# Surrogate-model predictions for possibly hypothetical materials

- CaSeO₃ bilayer: ML-r²SCAN+rVV10 (remark: this method failed a lab check) reversible work of separation per unit interface area 0.311 J m-2